Surrogate-model predictions

[surrogate r²SCAN+rVV10] Co2B (101) (I4/mcm)/CoAl (110) (Pm-3m) interface: work of separation = 4.37 J/m²